Estimates for ideal, clean interfaces

1. film of Mg (0001) on rutile-type TiO2 (100): surrogate r2SCAN+rVV10 (remark: this method failed a lab check: a work of adhesion's change between two substrates) W_sep 1.3 J/m2
2. Pm-3n V3Si(100) on Fd-3m HfMo2(100): surrogate r2SCAN+rVV10 W_sep 5 J/m2